Calculated results with some random noise added

monoclinic hafnia (P21/c), copper–lutetium defect pair (Cu(i)–Lu(Hf)); approximate HSE06; complex binding energy (energy cost of separating the pair) for neutral pair from neutral constituents: 4.71 eV